Estimates, from a fitted model

Table. ML-estimated melting point [K].
La2GeBr2 is 1385
Pt(IO3)2 is 819
MnCuP2H8Cl6 is 441
PbGe5 [P-421m, No. 113] is 751
Nd26Pd8Sn9 [P4/mbm, No. 127] is 1350
Nd26MgSi9Sn8Au3 is 1641
MgSe2 is 1217
Ag3Hg2I7 is 563
PtIrGe is 1492
Pr26Ru8Si9 is 1237
Ce2Si3 is 1797